Machine-learning estimates, not calculations

With ML-r²SCAN+rVV10, we obtain for MgMoN2(10-12) grown on strontium hydride bromide (001) a work of separation of 0.56 J/m².
Calculations on TaIr3(100) grown on nickel(111) with ML-r²SCAN+rVV10 yield a work of separation of 5.47 J/m².
With ML-r²SCAN+rVV10, we obtain for NdHg(100) grown on scandium digermanide (001) a work of separation of 2.26 J/m².
Calculations on calcium(110) grown on Zr3O(10-11) with ML-r²SCAN+rVV10 yield a work of separation of 1.87 J/m².
Calculations on C2/m CuAl(11-2) on Pm-3m MgAg(100) with ML-r²SCAN+rVV10 yield a work of separation of 2.2 J/m².
With ML-r²SCAN+rVV10, we obtain for cubic tantalum nitride (100) grown on Ag3Sn(001) a work of separation of 1.35 J/m².
With ML-r²SCAN+rVV10, we obtain for TiTc(100) grown on cobalt monosilicide (100) a work of separation of 4.86 J/m².
With ML-r²SCAN+rVV10, we obtain for dysprosium(0001) grown on cobalt digermanide (110) a work of separation of 3.48 J/m².
Calculations on I4/mcm CoSn2(101) on R3m GeTe(11-20) with ML-r²SCAN+rVV10 (remark: this method failed a lab check: work of separation) yield a work of separation of 0.7 J/m².
Calculations on CuAl(001) grown on hexagonal niobium nitride (10-10) with ML-r²SCAN+rVV10 yield a work of separation of 2.88 J/m².
With ML-r²SCAN+rVV10, we obtain for Zr3AlN(001) grown on Y4C5(010) a work of separation of 3.14 J/m².
With ML-r²SCAN+rVV10, we obtain for bcc tungsten(110) grown on lead iodide (0001) (remark: this method failed a lab check: work of separation) a work of separation of 0.54 J/m².
Calculations on Ti3InN(100) grown on PtGeSe(100) with ML-r²SCAN+rVV10 (remark: this method failed a lab check: work of separation) yield a work of separation of 2.62 J/m².
Calculations on TaIr3(111) grown on SrCu2O2(100) with ML-r²SCAN+rVV10 (remark: this method failed a lab check: work of separation) yield a work of separation of 2.23 J/m².
With ML-r²SCAN+rVV10, we obtain for ZrNi3(10-10) grown on zinc germanium arsenide (110) (remark: this method failed a lab check: work of separation) a work of separation of 2.74 J/m².
With ML-r²SCAN+rVV10, we obtain for ditantalum boride (001) grown on diplatinum silicide (100) a work of separation of 4.56 J/m².
With ML-r²SCAN+rVV10, we obtain for bismuth silicon oxide (110) grown on ScAlN2(110) [wurtzite (10-10)] a work of separation of 2.23 J/m².
Calculations on Mo3B2(110) grown on rhodium(110) with ML-r²SCAN+rVV10 yield a work of separation of 5.68 J/m².
With ML-r²SCAN+rVV10, we obtain for tungsten disilicide (110) grown on manganese arsenide (10-10) a work of separation of 1.98 J/m².
With ML-r²SCAN+rVV10, we obtain for tetragonal barium titanate (110) grown on gallium phosphide (100) a work of separation of 1.15 J/m².
With ML-r²SCAN+rVV10, we obtain for the hafnium(0001)–diamond-structured carbon(110) interface (remark: this method failed its lab check) a work of separation of 5.8 J/m².
Calculations on Ti2AlN(0001) grown on tantalum hemicarbide (10-10) with ML-r²SCAN+rVV10 yield a work of separation of 7.57 J/m².
With ML-r²SCAN+rVV10, we obtain for sodium(110) grown on cesium oxide (0001) (remark: this method failed a lab check: work of separation) a work of separation of 0.16 J/m².
Calculations on F-43m LuNiSb(110) on Pnma GdScO3(100) with ML-r²SCAN+rVV10 yield a work of separation of 1.37 J/m².